Estimates for ideal, clean interfaces

formula; functional; work of separation [J/m²]
RbCaF3(100) with a GaO2H(100) overlayer; ML-r2SCAN+rVV10; 0.6